Calculated results with some random noise added

Crystal; Space group; System; Theory; Remark; Result
hexagonal GaN; -; Cd on Ga's site next to interstitial F; approximate HSE06; "Cd_Ga–F_i can rearrange into a lower defect; F_i can rearrange into a lower defect"; reaction energy gain for Cd_Ga(-1) + F_i(-1) → Cd_Ga–F_i(-2) -0.33 eV
4H-SiC; -; nearest-neighbour configuration of the F_C substitutional defect and Ti occupying one Si site; approximate HSE06; -; association energy for F_C(0) + Ti_Si(0) → F_C–Ti_Si(0) 2 eV
ferroelectric orthorhombic HfO2; -; nearest-neighbor pair of a hydrogen interstitial and carbon substituting for oxygen; approximate HSE06; "C_O–H_i(+5) may not be converged; the host may rearrange around C_O(+4)"; stabilization energy of the pair in C_O(+4) + H_i(+1) → C_O–H_i(+5) -0.16 eV
bixbyite Sc2O3; -; V_Sc vacancy beside a Si_Sc substitution; approximate HSE06; the host may rearrange around Si_Sc–v_Sc(+1); pair binding energy at total charge +1 1.74 eV
monoclinic Ga2O3; -; nearest-neighbor pair of interstitial Li and Fe replacing a Ga atom; approximate HSE06; -; binding energy evaluated at the conduction band's bottom 0.79 eV
wurtzite AlN; -; complex of C at a N site and Li on the Al site; approximate HSE06; C_N–Li_Al can rearrange into a lower defect; binding energy for all-neutral constituents 1.31 eV
Ge-I; -; Bi_Ge-F_i complex; approximate HSE06; -; association energy for Bi_Ge(+1) + F_i(-1) → Bi_Ge–F_i(0) 0.26 eV
α-Al2O3; -; single Y atom replacing Al paired with Mg occupying one Al site at nearest-neighbour distance; approximate HSE06; -; Fermi-level-dependent binding energy at the valence band's top 0.21 eV
beta-Si3N4; -; complex of carbon on the silicon site and titanium in place of one silicon atom; approximate HSE06; -; binding energy (positive if they attract) (C_Si(0) + Ti_Si(-1) → C_Si–Ti_Si(-1)) 0.68 eV
tetragonal SrTiO3; -; Na_Sr-Na_Sr pair; approximate HSE06; "sensitive to the host's soft mode; the perfect host can distort, which the reference lacks; the host may rearrange around Na_Sr–Na_Sr(0)"; binding energy, neutral complex from neutral partners 0.48 eV
α-SnO; -; complex of substitutional gallium on the tin sublattice and potassium on the tin site; approximate HSE06; -; fixed-charge binding energy for Ga_Sn(-1) + K_Sn(-1) → Ga_Sn–K_Sn(-2) 0.17 eV
zinc-blende GaAs; F-43m; nearest-neighbor pair of a H atom at an interstitial site and the As vacancy; approximate HSE06; "v_As–H_i can rearrange into a lower defect; v_As can rearrange into a lower defect"; binding energy for E_F pinned at mid-gap 1.88 eV